Machine-learning estimates for real and hypothetical materials:

When the (01-18) face of Hg3Se2Sn2 (R-3m, rhombohedral) is calculated with ML-r2SCAN+rVV10, the work function φ is 4.25 eV.
When Bi4Rh2Ru3Se (I-43m, cubic) is calculated with ML-DFT (r2SCAN), the plasma frequency ω_p is 2.05 eV.
We ran ML-DFT (r2SCAN) on BaSrYNbO6 (P222) (remark: without LO-TO splitting) and found that its highest phonon wavenumber at q = 0 (without LO–TO splitting) is 817 cm-1.
We ran ML-DFT (r2SCAN) on Ba2Ir2Zn15 (R-3m, rhombohedral) and found that its predicted electronic band gap is 0.00 eV.